Neural-network predictions for materials that may not exist

With ML-r2SCAN meta-GGA, we obtain for Cs3B12H12Cl in R-3m, No. 166 a hole effective mass m_h* of 3.6 m_0.
With ML-r2SCAN meta-GGA, we obtain for Rb6Mg2AsIrO11 in C2/m, No. 12 a hole effective mass m_h* of 12.2 m_0.
Calculations on RbW2P3O12 in R-3c, No. 167 with ML-r2SCAN meta-GGA yield a hole effective mass m_h* of 5.2 m_0.
With ML-r²SCAN+rVV10, we obtain for Ti4Na2O9 in P21/m, No. 11 a hole effective mass m_h* of 10.3 m_0.
With ML-r²SCAN+rVV10, we obtain for Nb3SeF6Br in P3m1, No. 156 a hole effective mass m_h* of 8.9 m_0.
With ML-r²SCAN+rVV10, we obtain for Cs6H5Br in C2/m, No. 12 a hole effective mass m_h* of 1.68 m_0.
Calculations on C18H16FNO in P21 with ML-r²SCAN+rVV10 yield a hole effective mass m_h* of 10.3 m_0.
With ML-r2SCAN meta-GGA, we obtain for SnCa2 in Fm-3m, No. 225 a hole effective mass m_h* of 1.89 m_0.
With ML-r2SCAN meta-GGA, we obtain for Zr2ZnAg2F14 in C2/m, No. 12 a hole effective mass m_h* of 3.4 m_0.
Calculations on InRb4H5 in I4, No. 79 with ML-r²SCAN+rVV10 yield a hole effective mass m_h* of 1.20 m_0.
Calculations on SrMg5Bi4 in P-3m1 with ML-r²SCAN+rVV10 yield a hole effective mass m_h* of 0.277 m_0.
Calculations on H2HgIBr3 in Cm with ML-r²SCAN+rVV10 yield a hole effective mass m_h* of 1.59 m_0.
With ML-r²SCAN+U, we obtain for V3Al3P6O22 in I-43m, No. 217 a hole effective mass m_h* of 35 m_0.
Calculations on Ag3ScIn2O6 in P21/c, No. 14 with ML-r2SCAN meta-GGA yield a hole effective mass m_h* of 1.75 m_0.
With ML-r2SCAN meta-GGA, we obtain for Li8CeO6 in R-3 a hole effective mass m_h* of 3.3 m_0.
With ML-r2SCAN meta-GGA, we obtain for PuNaK2O5 in Immm, No. 71 a hole effective mass m_h* of 4.3 m_0.
With ML-r2SCAN meta-GGA, we obtain for Rb3AsO3 in Cmcm, No. 63 a hole effective mass m_h* of 4.8 m_0.
With ML-r²SCAN+rVV10, we obtain for Ag3YCl6 in C2/m, No. 12 a hole effective mass m_h* of 2.29 m_0.
Calculations on TaTiSbO6 in P-1, No. 2 with ML-r2SCAN meta-GGA yield a hole effective mass m_h* of 1.66 m_0.
Calculations on PaNa3Ge2S6 in C2/m, No. 12 with ML-r2SCAN meta-GGA yield a hole effective mass m_h* of 0.89 m_0.
With ML-r²SCAN+rVV10, we obtain for SnZrF6 in Cmme, No. 67 a hole effective mass m_h* of 1.71 m_0.
With ML-r²SCAN+rVV10, we obtain for CsHgRbTe in F-43m, No. 216 a hole effective mass m_h* of 1.54 m_0.
With ML-r²SCAN+rVV10, we obtain for ordered GeBr1.5Cl0.5 in C2/m, No. 12 a hole effective mass m_h* of 1.56 m_0.
Calculations on Sr3P2O8 in C2/c, No. 15 with ML-r2SCAN meta-GGA yield a hole effective mass m_h* of 7.3 m_0.